| crystal | space group | theory | E_f [eV atom⁻¹] |
|---|---|---|---|
| SrAuBi2 | Cmcm | ML-r2SCAN+rVV10 | -0.53 |